Estimates, from a fitted model

For each compound: ML-estimated formation enthalpy [eV/atom]; ML-estimated volume per atom [Å³]; ML-estimated thermal conductivity [W/(m K)]; ML-estimated Young's modulus E [GPa]
Eu$_8$Sn$_3$: -0.64 35.5 1.03 42.9
BaSb [Fm-3m]: -1.13 41.2 1.45 43.9
AsRhS: -0.73 16.09 14.2 231
Bi$_2$NiO$_4$: -1.27 14.70 2.00 79
K$_2$Ca$_2$ZnH$_8$: -0.43 14.66 2.73 49.6
Sr2TeS3: -1.57 26.8 1.34 58
GdB: -0.47 17.72 16.2 129
Eu$_2$O$_{17}$: -0.77 14.92 1.75 32.5
ErIrF$_6$: -2.85 14.34 1.60 43.5
Na3MoN3: -0.47 15.25 4.07 68
BrCl5 [Cmc21]: -0.13 28.7 0.97 10.4
Rb$_2$PdF$_4$: -2.42 20.0 1.44 32.8
NaSm$_6$NO$_{11}$: -3.21 14.27 1.50 140
Au$_2$In: -0.16 18.60 42.4 70
MoH$_3$C$_3$N$_4$: 0.13 12.62 4.13 22.5
RbNbO$_2$F$_2$: -3.05 16.20 1.33 76
CeGeO4: -2.84 12.67 8.0 175
ScP$_2$: -1.05 16.97 10.8 163
LiSb$_3$: -0.21 27.7 11.2 37.2
PRh3: -0.55 13.32 15.7 211
Na6AlP3: -0.61 23.0 1.73 40.6
Tm$_3$Ga$_5$O$_{12}$: -2.95 11.40 7.0 233
Na$_2$BeBr$_4$ [#148]: -1.63 27.7 0.85 18.2
RbCeF$_5$: -3.72 17.39 1.77 35.6